Predictions of a model fitted to DFT

## amorphous Ge<sub>22</sub>Sb<sub>25</sub>Se<sub>53</sub> (at.%)
ML-HSE results
remark: a learned potential made the glass
estimated band gap E<sub>g</sub> excluding band-tail states: 1.77 eV

## amorphous Ge<sub>14</sub>As<sub>26</sub>Se<sub>7</sub>S<sub>53</sub> (at.%)
ML-HSE results
remark: a learned potential made the glass
estimated band gap E<sub>g</sub> excluding band-tail states: 2.76 eV

## amorphous MgO–Y<sub>2</sub>O<sub>3</sub> (93.6 mol% MgO, 6.4 mol% Y<sub>2</sub>O<sub>3</sub>)
ML-r²SCAN results
remark: a learned potential made the glass
estimated band gap E<sub>g</sub> including band-tail states: 3.42 eV

## amorphous Si<sub>28</sub>Sb<sub>18</sub>Te<sub>27</sub>Se<sub>27</sub> (at.%)
ML-r2SCAN+D3 results
remark: a learned potential made the glass
estimated band gap E<sub>g</sub> excluding band-tail states: 1.48 eV

## amorphous Si83Mg17 oxide
ML-HSE results
remark: a learned potential made the glass
estimated band gap E<sub>g</sub> including band-tail states: 5.73 eV

## amorphous Si<sub>0.65</sub>Sc<sub>0.21</sub>Y<sub>0.14</sub>O<sub>1.11</sub>N<sub>0.48</sub>
ML-r²SCAN results
remark: a learned potential made the glass
estimated band gap E<sub>g</sub> including band-tail states: 3.38 eV

## amorphous Si<sub>0.72</sub>Ta<sub>0.23</sub>Al<sub>0.05</sub>O<sub>1.76</sub>N<sub>0.22</sub>
ML-r²SCAN results
remark: a learned potential made the glass
estimated band gap E<sub>g</sub> including band-tail states: 2.96 eV

## amorphous Si<sub>0.86</sub>Sr<sub>0.08</sub>Mg<sub>0.06</sub>O<sub>1.33</sub>N<sub>0.35</sub>
ML-r²SCAN results
remark: a learned potential made the glass
estimated band gap E<sub>g</sub> including band-tail states: 3.69 eV

## amorphous MgO–Al<sub>2</sub>O<sub>3</sub>–TiO<sub>2</sub> (81.4 mol% MgO, 16.3 mol% Al<sub>2</sub>O<sub>3</sub>, 2.3 mol% TiO<sub>2</sub>)
ML-r²SCAN results
remark: a learned potential made the glass
estimated band gap E<sub>g</sub> including band-tail states: 3.48 eV

## amorphous Ta<sub>2</sub>O<sub>5</sub>–SiO<sub>2</sub>–Al<sub>2</sub>O<sub>3</sub> (34.8 mol% Ta<sub>2</sub>O<sub>5</sub>, 55.1 mol% SiO<sub>2</sub>, 10.1 mol% Al<sub>2</sub>O<sub>3</sub>)
ML-r²SCAN results
remark: a learned potential made the glass
estimated band gap E<sub>g</sub> including band-tail states: 3.78 eV

## amorphous Ta<sub>2</sub>O<sub>5</sub>–Y<sub>2</sub>O<sub>3</sub> (56 mol% Ta<sub>2</sub>O<sub>5</sub>, 44 mol% Y<sub>2</sub>O<sub>3</sub>)
ML-HSE results
remark: a learned potential made the glass
estimated band gap E<sub>g</sub> including band-tail states: 4.86 eV

## amorphous As<sub>15</sub>Sb<sub>17</sub>Te<sub>25</sub>Se<sub>43</sub> (at.%)
ML-HSE results
remark: a learned potential made the glass
estimated band gap E<sub>g</sub> excluding band-tail states: 1.57 eV